ML-r2SCAN gives Be24Mn3Zn5 [No. 127] a spin polarisation of the current of 12 %.
ML-r2SCAN+rVV10 predicts that La6Sb2AuSe3 [C2/m] has an A^U of 1.64.